Estimated by a model fitted to DFT

formula  method  remark  work of separation [J/m²]
TiGa3(001) (I4/mmm) grown on YPtSb(110) (F-43m)  estimated r2SCAN+rVV10  this method failed a lab check: work of separation  2.15
V3Sn(100) (Pm-3n) grown on Pd7Se2(001) (P2_1/c)  estimated r2SCAN+rVV10  -  3.8
Fm-3m Cu(100) on Pm-3m TiRu(111)  estimated r2SCAN+rVV10  -  3.55
VB(010) (Cmcm) grown on CuAlS2(101) (I-42d)  estimated r2SCAN+rVV10  this method failed a lab check: work of separation  2.29